Rough figures, taken from calculations and perturbed at random

Task: estimate the approximate HSE06 result for N on O's site next to Sc on Hf's site in HfZrO4 (Pc) (an ordered alloy).
Answer: transition level ε(-2/0) measured down from the CBM 2.87 eV

Q: What does approximate r²SCAN give for Cl hopping between interstitial positions in β-Ga$_{2}$O$_{3}$ (1+ charge state)?
A: The migration barrier E$_{m}$ in the [0 1 0] direction is 0.11 eV.

Task: estimate the approximate HSE06 result for a vacancy–Na defect pair (VO–NaCu) in cuprite (Cu$_{2}$O).
Answer: E$_{bind}$ for Fermi level at the valence band maximum (positive if bound) -0.01 eV

Q: What does approximate HSE06 give for a C–C defect pair (CO–CO) in HfO$_{2}$ (Pca2$_{1}$, No. 29) (remark: a level of C_O–C_O may be missing)?
A: The E$_{bind}$ for (C$_\text{O}$–C$_\text{O}$) (q = +1) from C$_\text{O}$ (q = 0) + C$_\text{O}$ (q = +1) (positive if bound) is 5.8 eV.